Estimates for ideal, clean interfaces

ML-estimated r2SCAN+rVV10 gives Fm-3m Ag(111) on P42/mnm CrO2(101) an ideal work of separation of 1.45 J m⁻².

ML-estimated r2SCAN+rVV10 predicts that ZrTe (10-10) on top of MgAg (111) has an ideal work of separation of 1 J m⁻².

ML-estimated r2SCAN+rVV10 predicts that TeO2 (100) on top of SiO2 (001) (P4_12_12) has an ideal work of separation of 1.76 J m⁻².

ML-estimated r2SCAN+rVV10 predicts that P4/mmm FePd(001) on Pca21 HfO2(100) (remark: this method failed a lab check: work of separation) has an ideal work of separation of 2.07 J m⁻².

ML-estimated r2SCAN+rVV10 gives P4/mmm TiAl(001) on F-43m NiMnSb(100) an ideal work of separation of 4.14 J m⁻².

ML-estimated r2SCAN+rVV10 predicts that Sr (0001) on top of KLaTe2 (0001) (remark: this method failed a lab check: work of separation) has an ideal work of separation of 0.44 J m⁻².

ML-estimated r2SCAN+rVV10 gives TmTl (100) on top of SrNb4O6 (001) an ideal work of separation of 2.26 J m⁻².

ML-estimated r2SCAN+rVV10 gives Au (111) on top of DyCl3 (010) (remark: this method failed a lab check: work of separation) an ideal work of separation of 0.37 J m⁻².

ML-estimated r2SCAN+rVV10 gives TbMg (100) on top of ZnCN2 (110) (remark: this method failed a lab check: work of separation) an ideal work of separation of 2.07 J m⁻².

ML-estimated r2SCAN+rVV10 gives Pt2Si (112) on top of Ti3Al (20-21) an ideal work of separation of 4.03 J m⁻².

ML-estimated r2SCAN+rVV10 gives Al (111) on top of Pt3Si (110) an ideal work of separation of 3.72 J m⁻².

ML-estimated r2SCAN+rVV10 predicts that TaSe3 (10-2) on top of MgCu2 (100) has an ideal work of separation of 1.46 J m⁻².

ML-estimated r2SCAN+rVV10 gives rock-salt NbN (100) on top of ZnIn2Te4 (001) (remark: this method failed a lab check: work of separation) an ideal work of separation of 1.23 J m⁻².

ML-estimated r2SCAN+rVV10 predicts that Ce (111)/fluorite-structured CdF2 (111) (remark: this method failed a lab check: a work of adhesion's change between two substrates) has an ideal work of separation of 2.83 J m⁻².

ML-estimated r2SCAN+rVV10 predicts that CoSn2 (110) on top of Ta2N (0001) has an ideal work of separation of 3.91 J m⁻².

ML-estimated r2SCAN+rVV10 gives Sr4P2O (001) on top of K2PdCl4 (001) an ideal work of separation of 0.85 J m⁻².

ML-estimated r2SCAN+rVV10 gives Ag (111) on top of Pt2Si (101) an ideal work of separation of 2.29 J m⁻².

ML-estimated r2SCAN+rVV10 predicts that Fm-3m ZrN(100) on P-3m1 SnSe2(0001) (remark: this method failed a lab check: work of separation) has an ideal work of separation of 1.55 J m⁻².

ML-estimated r2SCAN+rVV10 predicts that P63/mmc Ru2B3(10-10) on I41/amd Sn(100) has an ideal work of separation of 2.16 J m⁻².

ML-estimated r2SCAN+rVV10 gives ZrRh3 (110) on top of Ca3PN (110) (remark: this method failed a lab check: work of separation) an ideal work of separation of 2.43 J m⁻².

ML-estimated r2SCAN+rVV10 gives Sr2Ta2O7 (010) on top of K2SnCl6 (110) an ideal work of separation of 0.21 J m⁻².

ML-estimated r2SCAN+rVV10 predicts that Li2S (110) on top of NbFeSb (110) has an ideal work of separation of 1.44 J m⁻².

ML-estimated r2SCAN+rVV10 predicts that P63/mmc AuSn(10-10) on Fd-3m TiW(100) [bcc (100)] has an ideal work of separation of 3.05 J m⁻².

ML-estimated r2SCAN+rVV10 gives R-3m Bi2Se3(0001) on P63mc CdS(0001)A an ideal work of separation of 0.35 J m⁻².